At the ML-DFT (r2SCAN) level, monoclinic La$_5$In$_3$ (space group Cm, monoclinic) shows a lowest plasmon energy of 11.2 eV.
At the ML-DFT (r2SCAN) level, Mn2Co2Pd2InGe (space group P-4m2) shows a lowest plasmon energy of 14.5 eV.
According to ML-DFT (r2SCAN), Sr2ZnPtO6 (space group Fm-3m) has a lowest plasmon energy of 1.3 eV.
At the ML-DFT (r2SCAN) level, orthorhombic ordered CaGa$_{2.5}$Al$_{0.5}$ (space group Pbam, orthorhombic) shows a lowest plasmon energy of 13.4 eV.